amorphous Fe57P19B24 by ML-r2SCAN meta-GGA (remark: a learned potential made the glass) → energy of formation -0.1 eV per atom
glassy As27S47Se26 by ML-r2SCAN+rVV10 (remark: a learned potential made the glass) → energy of formation 0.0 eV per atom
glassy Ga7Se62Si31 by ML-r2SCAN+rVV10 (remark: a learned potential made the glass) → energy of formation -0.4 eV per atom
amorphous Zr68B32 by ML-r2SCAN meta-GGA (remark: a learned potential made the glass) → energy of formation -0.2 eV per atom
glassy Ge23Si77 by ML-r2SCAN+rVV10 (remark: a learned potential made the glass) → energy of formation 0.2 eV per atom
glassy Hf0.61Zr0.23Si0.16O2 by ML-r2SCAN+rVV10 (remark: a learned potential made the glass) → energy of formation -3.6 eV per atom
glassy Ba0.3Ti0.29Ga0.26Si0.15O1.57 by ML-r2SCAN+rVV10 (remark: a learned potential made the glass) → energy of formation -3.0 eV per atom
glassy Si0.57In0.37W0.06O1.875 by ML-r2SCAN+rVV10 (remark: a learned potential made the glass) → energy of formation -2.5 eV per atom